Estimates, from a fitted model

# ML-estimated heat conductivity [W m⁻¹ K⁻¹]; ML-estimated formation energy [eV/atom]; ML-estimated volume modulus [GPa]; ML-estimated Debye temperature [K]
Mg₂Ge₀.₁₁Si₀.₈₉ = 4.62 -0.24 55 564
Cr2FeSiS6 = 2.17 -0.83 65 367
K₂CsI₃ = 1.17 -1.72 11.3 115
MgSb₂Zn₂ = 2.04 -0.27 48.4 229
MgSb = 2.90 -0.37 42.1 248
LiIn₇Al₁₀O₂₆ = 6.9 -2.79 183 589
Ho₁.₉₉Ni₀.₀₁O₃ = 8.5 -3.91 152 391